Formula; Space group; Case; Functional; Remark; Result
triclinic GdTiNbO6; P1; -; ML-r²SCAN+U; -; modulus of elasticity in shear 65 GPa
cubic NbMn2; Fd-3m; neutral V_{Mn} defect, Mn-rich conditions; ML-r2SCAN meta-GGA; -; energy of formation 2.30 eV
amorphous Ca67Si33 oxide; -; -; ML-r2SCAN meta-GGA; a learned potential made the glass; static dielectric constant 10.7
trigonal Be35MoO36; P3m1; Be_{i} defect; ML-r²SCAN with HSE06 band edges; further charges may be stable; ε(+/0) − Ev 2.61 eV
monoclinic SrAl2Ti2O8(001) surface; C2/c; -; ML-r2SCAN meta-GGA; -; surface energy per unit area 0.96 J/m2
a-La0.81Mg0.19O0.937N0.312; -; -; ML-r2SCAN meta-GGA; a learned potential made the glass; static dielectric constant 26.6
hexagonal N6AlSn2; P-62m; -; ML-r2SCAN meta-GGA; -; unscreened plasma frequency 2.69 eV
trigonal Rh2PtZn6; P-31m; -; ML-r2SCAN meta-GGA; -; E_form -0.40 eV/atom
monoclinic URuZrP; P21/m; -; ML-r2SCAN meta-GGA; -; E_form -0.94 eV/atom
tetragonal TaVCo2SnSb; P-4m2; -; ML-r2SCAN meta-GGA; -; modulus of elasticity in shear 77 GPa
tetragonal ErAgAs2; P4/nmm; -; ML-r2SCAN meta-GGA; -; E_form -0.86 eV/atom
triclinic Ca2SiSn3As2O12; P-1; -; ML-r2SCAN meta-GGA; -; static εr 13.6
YTe on AlGaSb2(110); -; -; ML-r2SCAN meta-GGA; -; areal energy density of the interface -0.06 J/m2
CuInO2 (01-12) [R-3m]/MoTe2 (0001) [P63/mmc] stack; -; -; ML-r²SCAN+rVV10 with HSE06 band edges; -; barrier height for holes going from CuInO2 to MoTe2 -0.21 eV
orthorhombic ThB2C; Cmmm; -; ML-r2SCAN meta-GGA; -; electron-phonon resistivity at 300 K 23.1 micro-ohm cm
rhombohedral Sb2O2(P2O5)(PO3)2; R-3; -; ML-r2SCAN meta-GGA; -; hole eff. mass 4.5 m_e
triclinic C12H18Dy2B2ErO20; P-1; -; ML-r²SCAN+U+rVV10; -; E_form -1.40 eV/atom
amorphous As59Sr41 oxynitride with 40% N; -; -; ML-r2SCAN meta-GGA; a learned potential made the glass; estimated electronic band gap taking tail states into account 2.58 eV
Ba4NTe2; I4/mmm; -; ML-PBEsol+SOC; -; electron-phonon resistivity at 300 K 95 micro-ohm cm
a-Si0.91Al0.09O0.55N0.937; -; -; ML-r²SCAN+rVV10; a learned potential made the glass; density ρ 2.88 g/cm³
amorphous Hf94Al6 oxynitride with 15% N; -; -; ML-r2SCAN meta-GGA; a learned potential made the glass; static dielectric constant 20.5
monoclinic Ba2CaGeSe4; P2/m; -; ML-r²SCAN+rVV10; -; conduction-band effective mass 0.40 m_e
orthorhombic Ba6Zn5Al; Cmmm; -; ML-r2SCAN meta-GGA; -; modulus of elasticity in shear 15.6 GPa
amorphous 68.1SnO2-25.5GeO2-6.4Al2O3 (mol%); -; -; ML-r2SCAN meta-GGA; a learned potential made the glass; static dielectric constant 12.7
trigonal CeEu3V2Zn2S4O4; P3m1; -; ML-r2SCAN meta-GGA; -; E_form -2.27 eV/atom
MoSSe monolayer (S side down) contacted by As (01-12); -; -; ML-r²SCAN+rVV10; -; unrelaxed separation energy per unit area 0.39 J/m2
TbCo12Si6; R-3m; -; ML-r2SCAN meta-GGA; -; incompressibility 191 GPa
Pt6Si5 (001) [P21/m]/KNbO3 (010) [Amm2] interface; -; -; ML-r²SCAN+rVV10 with HSE06 band edges; this method failed a lab check; barrier height ΦBn -0.17 eV
crystalline MoSbC2/a-SiO2 interface; -; -; ML-r2SCAN meta-GGA; a learned potential made the glass; unrelaxed interfacial separation energy per unit area 0.31 J/m2
hexagonal Al4CP2; P-62m; paired C-on-P and P-on-C antisites, charge: 0; ML-r2SCAN meta-GGA; -; swap energy ΔE_swap for two nearby atoms 0.92 eV
rhombohedral Li8Be2MoN6; R3; -; ML-r2SCAN meta-GGA; -; conduction-band effective mass 1.59 m_e
monoclinic BeAlSbS; Cc; -; ML-r2SCAN meta-GGA; -; electronic part of the relative permittivity at the r²SCAN level 7.77